- trigonal Ba₂B₁₀H₃O₁₄F₃ (space group #152), for T = 300 K: ML-r²SCAN C_V 1.94 MJ/(m³ K)
- rhombohedral KTbTe₂ (space group #166), for T = 300 K: ML-r2SCAN+rVV10 C_V 1.14 MJ/(m³ K)
- tetragonal CrHfSnO₆ (space group #102), for T = 300 K: ML-r2SCAN+U C_V 2.72 MJ/(m³ K)
- triclinic LuNpO₄ (space group #1), for T = 300 K: ML-r²SCAN C_V 2.62 MJ/(m³ K)
- monoclinic Na₈SnGe₃Se₆S₂ (space group #12), for T = 300 K: ML-r²SCAN C_V 1.59 MJ/(m³ K)
- Sr3CuPdO6 (space group C2/c), at 300 K: ML-r²SCAN C_V 2.52 MJ/(m³ K)
- triclinic Cs₄Pu₃Si₄O₁₇ (space group #1), for T = 300 K: ML-r2SCAN+U C_V 1.75 MJ/(m³ K)
- triclinic Nd₂Co(SO₄)₂(GeO₃)₂ (space group #2), for T = 300 K: ML-r2SCAN+U C_V 2.17 MJ/(m³ K)
- orthorhombic Cu₂ZnSiS₄ (space group #31), for T = 300 K: ML-r²SCAN C_V 2.02 MJ/(m³ K)
- triclinic Li₈Co₄GeBi₃S₁₆ (space group #2), for T = 300 K: ML-r²SCAN C_V 2.05 MJ/(m³ K)
- Ra2CdZrSe5 (space group Cmc21), at 300 K: ML-r2SCAN+rVV10 C_V 1.37 MJ/(m³ K)
- hexagonal K₈Be₇Al₇Te₈As₉ (space group #176), for T = 300 K: ML-r2SCAN+rVV10 C_V 1.43 MJ/(m³ K)
- orthorhombic KCr(SeO₄)₂ (space group #44), for T = 300 K: ML-r2SCAN+U C_V 2.05 MJ/(m³ K)
- triclinic ZnB₂Te₂Se₂ (space group #1), for T = 300 K: ML-r2SCAN+rVV10 C_V 1.64 MJ/(m³ K)
- orthorhombic TlCoO₃ (space group #33), for T = 300 K: ML-r2SCAN+U C_V 2.86 MJ/(m³ K)
- trigonal CdZnSe₂ (space group #156), for T = 300 K: ML-r2SCAN+rVV10 C_V 1.56 MJ/(m³ K)